Estimates for ideal, clean interfaces

InTe(100) with a LiTl(110) overlayer by estimated r2SCAN+rVV10 => work of interfacial separation 0.79 J/m²
ZrGe(001) with a Hf3Ge2(110) overlayer by estimated r2SCAN+rVV10 => work of interfacial separation 2.84 J/m²
Cmcm TaB(010) on Fm-3m Al(110) by estimated r2SCAN+rVV10 => work of interfacial separation 4.05 J/m²
ZnCN2(110) with a SrSn(111) overlayer by estimated r2SCAN+rVV10 (remark: this method failed a lab check: work of separation) => work of interfacial separation 0.74 J/m²